# Neural-network predictions for materials that may not exist

ML-r²SCAN, quasi-harmonic to first order run on MnS (space group P63/mmc) finished: α_V/3 at 300 K (r2SCAN) = 15 ppm/K
ML-r²SCAN with HSE06 band edges run on Li₃NbS₄ (space group P4̄3m), Cu substituting for Li (remark: further charges may be stable) finished: (+1/0) charge transition level above the VBM = 0.5 eV